Estimates for ideal, clean interfaces

At the ML-predicted r²SCAN+rVV10 level, a Ti2AlN(10-10)/Ti(10-10) junction shows an ideal work of separation of 3.07 J/m2. According to ML-predicted r²SCAN+rVV10, Pm-3m TiTc(110) on Fm-3m LiI(100) (remark: this method failed a lab check: work of separation) has an ideal work of separation of 0.7 J/m2.